Output of a DFT surrogate

When the F-terminated diamond(110)–TaAl3 interface is calculated with ML-r2SCAN with HSE06 band edges (remark: this method failed a lab check), the n-type Schottky barrier height is 1.13 eV.
When Cmcm YSi(001) on F-43m BeTe(110) is calculated with ML-r2SCAN+rVV10 with HSE06 band edges (remark: this method failed a lab check), the n-type Schottky barrier height is 1.26 eV.
We ran ML-r2SCAN+rVV10 on BaLaAuTe2S (space group Cmcm) and found that its bulk modulus K is 47.0 GPa.
We ran ML-r2SCAN+rVV10 on TlSrAu2As2 (space group Pnnm) and found that its bulk modulus K is 60 GPa.
When Cs16Sr8Li8Br35Cl5 (space group Cmc2_1) is calculated with ML-r2SCAN+rVV10, the effective mass of electrons is 0.45 m0.
We ran ML-r2SCAN on the (001) facet of LaMoAs3 (space group Ama2) and found that its γ_surf is 0.79 J/m².
When YScO3/Sr0.5Pb0.5HfO3 on BiScO3(001) is calculated with an ML model of a dielectric-dependent hybrid+SOC (remark: this method failed a lab check), the CBO (Sr0.5Pb0.5HfO3 − YScO3) is -1.69 eV.
When amorphous Pt85Ba15 oxide is calculated with ML-r2SCAN+rVV10 (remark: a learned potential made the glass), the density is 7.53 g cm⁻³.
When P63/mmc MoSe2(0001) on Pnma SrIn2O4(100), fit 2 is calculated with ML-r2SCAN+rVV10 with HSE06 band edges, the VBO (MoSe2 − SrIn2O4) is 0.97 eV.
We ran ML-r2SCAN with HSE06 band edges on a Va_O center in LaBi7Si8O28 (space group C2) (under the most favorable growth conditions for the defect) (remark: further charges may be stable) and found that its midgap formation energy is 1.44 eV.
When the (100) facet of Zn3O2 (space group P4mm) is calculated with ML-r2SCAN, the WF is 4.08 eV.
We ran ML-r2SCAN on a-ZrO2 with an Al3Hf overlayer, with 7 interfacial O atoms per nm² (remark: a learned potential made the glass) and found that its work of separation W_sep without relaxation is 3.17 J/m².
We ran ML-r2SCAN+rVV10 on Pmmn Cu3Ge(001) on P-3m1 Sb2Te(0001) (remark: this method failed a lab check) and found that its ideal work of separation (W_sep) is 0.79 J/m².
We ran ML-r2SCAN+rVV10 on CsBeBrCl2 (space group P2_1/m) and found that its effective mass of electrons is 0.42 m0.
When Br on O's site in Ba2ZrO4 (space group I4/mmm) is calculated with ML-r2SCAN with HSE06 band edges (remark: further charges may be stable), the trap level Et − Ev (+1/0) is 4.59 eV.
When Ca2Ni3GaAs4 (space group I-4m2) is calculated with ML-r2SCAN, the predicted VBM–CBM gap is 0.00 eV.